Properties predicted by machine learning for known or invented materials.

Within ML-HSE06 hybrid DFT, F on O's site in FeNbO4 [C2/m] (remark: further charges may be stable) is found to have a (1+/0) donor level above the valence band of 3.24 eV.

Li on Ca's site in Ca2TaN3 [C2/m] was studied in ML-HSE06 hybrid DFT (remark: further charges may be stable), where its (1+/0) donor level above the valence band equals 0.01 eV.

Interstitial Nb in Ca₂Nb₂O₇ (calcium pyroniobate) [C2/m] was studied in ML-HSE06 hybrid DFT (remark: further charges may be stable), where its (1+/0) donor level above the valence band equals 4.30 eV.

A Si substitutional on Fe in CdFeNO [Pca2₁] was studied in ML-HSE06 hybrid DFT (remark: further charges may be stable), where its (1+/0) donor level above the valence band equals 1.76 eV.

A La substitutional on Zn in wurtzite-derived N₄WZn₃ was studied in ML-r²SCAN with HSE06 band edges (remark: further charges may be stable), where its (1+/0) donor level above the valence band equals 3.27 eV.

Within ML-r²SCAN with HSE06 band edges, a N substitutional on O in double perovskite CaMoO₆Sr₂ (remark: further charges may be stable) is found to have a (1+/0) donor level above the valence band of 1.90 eV.

Ca on Be's site in BeSiAs2 [I-42d] was studied in ML-r²SCAN with HSE06 band edges (remark: further charges may be stable), where its (1+/0) donor level above the valence band equals 0.03 eV.

Interstitial N in Ti2ON2 [I4/mmm] was studied in ML-HSE06 hybrid DFT (remark: further charges may be stable), where its (1+/0) donor level above the valence band equals 0.87 eV.